Estimated by a model fitted to DFT

{"compound": "theta-Al2O3", "system": "F_i–Ca_Al center", "method": "ML-HSE", "pairing energy for neutral defects (energy cost of separating the pair) [eV]": 1.34}
{"compound": "monoclinic ZrO2", "space_group": "P21/c", "system": "Ba on Zr's site next to S on O's site", "method": "ML-predicted HSE", "pairing energy for neutral defects (energy cost of separating the pair) [eV]": 2.5}